Approximate values from a learned model.

Al2BeSe4 (P41) was studied in ML-r2SCAN+rVV10, where its incompressibility equals 55 GPa.
Within ML-HSE06 with spin–orbit coupling, the junction between In0.25Al0.1875Ga0.5625N and GaN on a (0001) Mg0.25Zn0.75O substrate (remark: this method failed a lab check) is found to have a conduction band offset ΔEc (positive if lower in the first layer) of 0.36 eV.